Approximate values from a learned model for real and hypothetical materials (not first-principles results).

When GeS [Pm-3m] is calculated with ML-r²SCAN, the bulk modulus K is 75 GPa.
We ran ML-r²SCAN on B8H12S3N4O9 [R3] and found that its static dielectric constant is 4.4.
We ran ML-HSE06 on CsTaSBr4 [C2] and found that its estimated VBM–CBM gap is 3.1 eV.
When Nb6Fe2PoO4 [Pmna] is calculated with ML-PBEsol, the estimated VBM–CBM gap is 0.0 eV.
When ML MoSi2N4 in contact with As(0001) is calculated with ML-r2SCAN+rVV10, the unrelaxed work of separation W_sep is 0.3 J/m².
When Si(001) with a Sc5Pb3 overlayer is calculated with ML-r²SCAN, the areal energy density of the interface is 0.2 J/m².
We ran ML-r²SCAN on H-terminated diamond(001) with a ScNi overlayer and found that its areal energy density of the interface is 1.6 J/m².
We ran ML-r²SCAN on Li9Ag3P4S16 [P21/m] and found that its enthalpy of formation is -0.9 eV per atom.